These calculated values have been blurred a little, so none is exact

- monoclinic HfO2 [P21/c], Lu on Hf's site next to Nb on Hf's site: approximate HSE06 (1−/2−) double acceptor level above the valence band 4.98 eV